# Approximate values from a learned model

When Ti2Pd5Pt (Pbam) is calculated with ML-DFT-r2SCAN, the C13 is 158 GPa.
We ran ML-r²SCAN+U on K4I3ClO12 (R3c, #161) (T = 300 K) and found that its heat capacity at constant volume (Cv) is 1.85 MJ/(m³ K).